Machine-learning estimates, not calculations

| formula | functional | interfacial work of separation [J/m^2] |
|---|---|---|
| LaRh(010)/Pt$_2$Si(100) junction | surrogate r2SCAN+rVV10 | 2.7 |
| Nb$_4$AlC$_3$(0001)/Pd$_7$Se$_4$(110) junction | surrogate r2SCAN+rVV10 | 3.8 |